# A fitted model's guesses for known or invented materials (not simulated directly)

orthorhombic AlCdSbSe [Pmn2<sub>1</sub>] | ML-r²SCAN (remark: without LO-TO splitting) | highest-frequency Γ mode without LO–TO splitting 345 cm^-1
Rb2ErAlO4 [I-4] | ML-PBE0 (remark: without LO-TO splitting) | highest-frequency Γ mode without LO–TO splitting 819 cm^-1
orthorhombic GaAcO<sub>3</sub> [Pmc2<sub>1</sub>] | ML-PBEsol+U (remark: without LO-TO splitting) | highest-frequency Γ mode without LO–TO splitting 680 cm^-1
orthorhombic CaSe<sub>2</sub> [Pnnm] | ML-r²SCAN (remark: without LO-TO splitting) | highest-frequency Γ mode without LO–TO splitting 259 cm^-1
rhombohedral TaAlCaSrO<sub>6</sub> [R3] | ML-r²SCAN (remark: without LO-TO splitting) | highest-frequency Γ mode without LO–TO splitting 871 cm^-1
trigonal LaBa<sub>3</sub>H<sub>9</sub> [P3m1] | ML-r²SCAN (remark: without LO-TO splitting) | highest-frequency Γ mode without LO–TO splitting 1184 cm^-1
monoclinic Sn<sub>2</sub>Th<sub>5</sub>Ge<sub>3</sub>Se<sub>15</sub> [P2<sub>1</sub>/m] | ML-r²SCAN (remark: without LO-TO splitting) | highest-frequency Γ mode without LO–TO splitting 235 cm^-1
scheelite-type silver perrhenate | ML-r²SCAN (remark: without LO-TO splitting) | highest-frequency Γ mode without LO–TO splitting 962 cm^-1